Machine-learning estimates, not calculations

We ran surrogate r²SCAN+rVV10 on a tetragonal Sr4As2O(001)/tetragonal Cs2HgO2(001) stack and found that its ideal work of separation (W_sep) is 0.5 J m-2.
When a tetragonal NbAs(101)/monoclinic Co2Al9(001) stack is calculated with surrogate r²SCAN+rVV10, the ideal work of separation (W_sep) is 3 J m-2.
We ran surrogate r²SCAN+rVV10 on a cubic BaMoO3(100)/fcc Au(100) stack and found that its ideal work of separation (W_sep) is 1.6 J m-2.
When a cubic LaMg2(110)/tetragonal TaAs(001) stack is calculated with surrogate r²SCAN+rVV10, the ideal work of separation (W_sep) is 3.2 J m-2.
When a hexagonal YGa2(0001)/hexagonal ScTe(10-13) stack is calculated with surrogate r²SCAN+rVV10, the ideal work of separation (W_sep) is 1.9 J m-2.
When a cubic CoSi(111)/trigonal HfTe2(0001) stack is calculated with surrogate r²SCAN+rVV10, the ideal work of separation (W_sep) is 1.2 J m-2.
When a cubic YSe(100)/hexagonal Co(10-10) stack is calculated with surrogate r²SCAN+rVV10, the ideal work of separation (W_sep) is 2.5 J m-2.
When I4/mmm Sr2TiO4(001) on Fm-3m KH(110) is calculated with surrogate r²SCAN+rVV10, the ideal work of separation (W_sep) is 0.5 J m-2.
When the Ta(110)–B-type pentoxide-structured Nb2O5(110) interface is calculated with surrogate r²SCAN+rVV10 (remark: this method failed a lab check: a work of adhesion's change between two substrates), the separation work is 2.5 J m-2.
When a bcc Cr(110)/tetragonal CoPt(100) stack is calculated with surrogate r²SCAN+rVV10, the ideal work of separation (W_sep) is 4.9 J m-2.
We ran surrogate r²SCAN+rVV10 on Fm-3m Co(100) on P4/mmm NbRu(110) and found that its ideal work of separation (W_sep) is 4.8 J m-2.
When the Re(0001)–A-type sesquioxide-structured La2O3(0001) interface is calculated with surrogate r²SCAN+rVV10 (remark: this method failed a lab check: a work of adhesion's change between two substrates), the separation work is 1.4 J m-2.